Estimates for ideal, clean interfaces

{"formula": "Cmcm NbB(010) on I41/amd Zr9S2(001)", "xc": "ML-estimated r2SCAN+rVV10", "W_sep [J m-2]": 4.29}
{"formula": "Fm-3m Ag(111) on I222 Ag2BaSnS4(001)", "xc": "ML-estimated r2SCAN+rVV10", "remark": "this method failed a lab check: work of separation", "W_sep [J m-2]": 0.74}
{"formula": "Mo₅Si₃(100) [I4/mcm]/IrF₃(101̄1) [R3̄c]", "xc": "ML-estimated r2SCAN+rVV10", "remark": "this method failed a lab check: work of separation", "W_sep [J m-2]": 3.55}
{"formula": "Fm-3m TaN(100) on Pnma BiCuS2(001)", "xc": "ML-estimated r2SCAN+rVV10", "remark": "this method failed a lab check: work of separation", "W_sep [J m-2]": 1.48}